ML-r2SCAN+rVV10 predicts that KDyS2 [R-3m, No. 166] (remark: without LO-TO splitting) has a maximum zone-center phonon frequency (no LO-TO splitting) of 277 1/cm. ML-r2SCAN predicts that an Ag3TaS4(110) slab [P-43m, No. 215] (from the bulk band edges) has an ionisation energy of 5.0 eV. ML-r2SCAN predicts that a neutral barium vacancy defect in Ba5Ta2O9(O2) [C2/c, No. 15] (Ba-rich) has a formation enthalpy of 6.8 eV. ML-r2SCAN+rVV10 gives a Ni(111) contact to ML GeS a work of separation without relaxation of 2.1 J/m2. ML-r2SCAN+rVV10 gives C16H14SiN6Tl [P21, No. 4] a bulk modulus of 12 GPa. ML-r2SCAN+U predicts that Ba2BiCoO5 [P21/c, No. 14] has a bulk modulus of 59 GPa. ML-HSE06 gives KTaNbP3O13 [I-4, No. 82] an ε∞ of 3.0. ML-r2SCAN predicts that a Bi6TeO12(11-20) slab [R-3, No. 148] (from the bulk band edges) has an ionisation energy of 5.1 eV.